# Neural-network predictions for materials that may not exist (not calculations)

Q: What does ML-r²SCAN+rVV10 give for P-3m1 TiTe2(0001) on P-62m CaAgP(0001) (remark: this method failed a lab check)?
A: The work of separation is 0.85 J/m².

Q: What does ML-r²SCAN+rVV10 with HSE06 band edges give for cubic CdSe(110)/Ge(100)?
A: The valence offset (film less substrate) is -1.42 eV.

Q: What does ML-r²SCAN with hybrid band edges give for a N$_{2}$Si$_{2}$O$_{7}$/GaN stack (remark: a learned potential made the glass; this method failed a lab check)?
A: The electron barrier is 2.91 eV.

Q: What does ML-r²SCAN+rVV10 with HSE06 band edges give for Al incorporated on the Ti sublattice in titanium(IV) sulfide (TiS$_{2}$) (space group R$\bar{3}$m, rhombohedral) (optimal growth conditions for forming the defect) (remark: further charges may be stable)?
A: The formation energy with Fermi level in mid gap is 0.73 eV.